We used a machine-learned model to estimate what the named method would give for every value below; these are not calculations or measurements. Some random noise has been added.

[surrogate hybrid DFT (HSE06)] The pair binding energy for neutral defects (positive if bound) for the Ag-Zr pair (Ag_Ge–Zr_Ge) in zincblende SiGe (modeled as an ordered alloy) is about 1.1 eV.
With exchange and correlation described by surrogate DFT (r2SCAN), the dopant segregation energy (best interface site relative to the semiconductor interior, negative if the interface is preferred) for Se on a host lattice site at the RhSb/Si (100) interface (remark: an idealized interface) is -2.4 eV.
Note that the surrogate hybrid DFT (HSE06) capture energy (drop in energy on adding one neutral interstitial to the neutral cluster) for the Mo interstitial added to a vacancy whose nearest neighbours include one Be in Ge is about 3.2 eV.
The surrogate DFT (r2SCAN) functional places the segregation energy (best interface site versus semiconductor bulk, negative values favour pile-up) for the Sn/Si (110) heterointerface hosting the N interstitial (remark: an idealized interface) at -1.38 eV.
Density functional theory with surrogate hybrid DFT (HSE06) puts the binding energy Eb (neutral defects, positive if bound) for P on O's site next to Si on O's site in monoclinic ZrO2 (P21/c) at 0.7 eV.
Going by surrogate hybrid DFT (HSE06), the binding energy of the complex (neutral defects, energy released on pairing) for the carbon–manganese complex (C_i–Mn_i) in diamond cubic silicon (No. 227) should be 1.8 eV.
The table lists the surrogate r²SCAN+rVV10 relaxed work of separation (impurity left on the energetically preferred surface) for Rh (111) bonded to LaPO4 (010) (monazite structure) with 5.8 atoms/nm² of Cl in between (remark: this method failed a lab check: a work of adhesion's change between two substrates) as 0.4 J m⁻².
The surrogate hybrid DFT (HSE06) number for the interstitial trapping energy (energy before capture minus energy after, neutral charge states throughout) of the Hf_i defect held at a cluster of three B substituted next to a vacancy in Si-I is about 5.4 eV.
For TiN (001) bonded to LiTaO3 (11-20) (lithium niobate structure) with 1.4e15 atoms/cm² of Mn in between (remark: this method failed a lab check: a work of adhesion's change between two substrates), the film-substrate work of separation (including relaxation, with the impurity remaining on the surface where it is more stable) at the surrogate r²SCAN+rVV10 level of theory is 2.35 J m⁻².
In the surrogate DFT (r2SCAN) description of a single Ga atom replacing Si at the interface of Si (100) with an overlayer of Rh (remark: an idealized interface), the best-site segregation energy (interface minus semiconductor interior) is about -0.9 eV.
Next is Pt (111) deposited over 0.67 ML of H on Li2O (111) (antifluorite structure) (remark: this method failed a lab check: a work of adhesion's change between two substrates), where surrogate r²SCAN+rVV10 puts the relaxed film-substrate work of separation at 1.2 J m⁻².
With exchange and correlation described by surrogate hybrid DFT (HSE06), the binding energy (positive if they attract) (between neutral defects) for Ba incorporated on the Sn sublattice next to Fe incorporated on the Sn sublattice (Ba_Sn–Fe_Sn) in cassiterite (SnO2) is 1.35 eV.
For an extra Nb atom between lattice sites at the interface that Si (111) forms with Sb (remark: an idealized interface), we find the surrogate DFT (r2SCAN) best-site segregation energy (interface minus semiconductor interior) to be about -1.1 eV.
